O2Pd6Ge in Fm-3m was studied in ML-HSE, where its predicted VBM–CBM gap equals 0.0 eV.